Estimates for ideal, clean interfaces

surrogate r2SCAN+rVV10 predicts that Ce(001) bonded to Ta-terminated TaN(0001) (tungsten carbide structure) (remark: this method has passed no lab check, and failed one on pairs that react) has a work of separation of 3.5 J/m2.
surrogate r2SCAN+rVV10 predicts that HfPdSn(100) covered by CoGa3(001) (remark: this method failed a lab check: work of separation) has a work of separation of 3.03 J/m2.
surrogate r2SCAN+rVV10 gives GaO2H(100) covered by LuPd(100) (remark: this method failed a lab check: work of separation) a work of separation of 2.3 J/m2.
surrogate r2SCAN+rVV10 gives CrB(111) covered by Mo2N(100) a work of separation of 3.85 J/m2.
surrogate r2SCAN+rVV10 gives MgO2H2(0001) covered by B6P(0001) a work of separation of 0.34 J/m2.
surrogate r2SCAN+rVV10 gives CdCl2(0001) covered by ZnGeO3(0001) a work of separation of 0.29 J/m2.
surrogate r2SCAN+rVV10 predicts that bcc W(111) covered by ZrMo2(111) has a work of separation of 5.47 J/m2.
surrogate r2SCAN+rVV10 predicts that P42/mnm RuO2(101) on Fm-3m Ca(111) has a work of separation of 3.8 J/m2.